# Properties predicted by machine learning for materials that may not exist (not calculations)

- Y$_{6}$NiIn$_{2}$ intermetallic [P-62m, #189]: ML-r2SCAN elastic shear modulus 29 GPa